Surrogate-model predictions

Fm-3m YH2(111)/P63/mmc Ti2AlC(0001) stack
functional: estimated r2SCAN+rVV10
separation work: 2.33 J/m²

P21/c MoO2(010) on Pm-3m ScAl3(100)
functional: estimated r2SCAN+rVV10
separation work: 2.57 J/m²

Fm-3m TiN(100)/I4/mmm Sr4P2O(110) stack
functional: estimated r2SCAN+rVV10
remark: this method failed a lab check: work of separation
separation work: 0.5 J/m²

I4/mmm Sr2TiO4(001)/Pnma Cs2S(001) stack
functional: estimated r2SCAN+rVV10
separation work: 0.32 J/m²

Fd-3m HfMo2(110)/R-3m NaTmS2(10-14) stack
functional: estimated r2SCAN+rVV10
remark: this method failed a lab check: work of separation
separation work: 1.97 J/m²

P-62m Pd2Ge(10-10) on I4/m Hf5Te4(110)
functional: estimated r2SCAN+rVV10
separation work: 1.88 J/m²

Pm-3m VTc(110)/F-43m YNiBi(110) stack
functional: estimated r2SCAN+rVV10
remark: this method failed a lab check: work of separation
separation work: 2.94 J/m²

Pm-3m ScPt(111)/I222 Ag2BaSnSe4(010) stack
functional: estimated r2SCAN+rVV10
remark: this method failed a lab check: work of separation
separation work: 1.89 J/m²

Fd-3m HfW2(110)/Pm-3m TaIr3(100) stack
functional: estimated r2SCAN+rVV10
separation work: 5.59 J/m²

W(110) on orthorhombic perovskite-type LaInO3(100)
functional: estimated r2SCAN+rVV10
remark: this method failed a lab check: a work of adhesion's change between two substrates
ideal work of separation (W_sep): 2.72 J/m²

P63/mcm Y5Si3(0001) on I4/mcm TlInTe2(100)
functional: estimated r2SCAN+rVV10
remark: this method failed a lab check: work of separation
separation work: 1.81 J/m²

Fdd2 Y3Ge5(001)/P63mc KSnAs(10-10) stack
functional: estimated r2SCAN+rVV10
remark: this method failed a lab check: work of separation
separation work: 0.86 J/m²

Fm-3m Pd(100) on Pnma Ir2Si(001)
functional: estimated r2SCAN+rVV10
separation work: 3.72 J/m²

P4/mmm FePt(001)/I-4 Cu2ZnSnS4(100) stack
functional: estimated r2SCAN+rVV10
remark: this method failed a lab check: work of separation
separation work: 2.7 J/m²

Sn(100) on orthorhombic perovskite-type NaTaO3(120)
functional: estimated r2SCAN+rVV10
remark: this method failed a lab check: a work of adhesion's change between two substrates
ideal work of separation (W_sep): 0.45 J/m²

P42/mnm TaO2(100)/R-3 ZnSnF6(01-12) stack
functional: estimated r2SCAN+rVV10
remark: this method failed a lab check: work of separation
separation work: 1.33 J/m²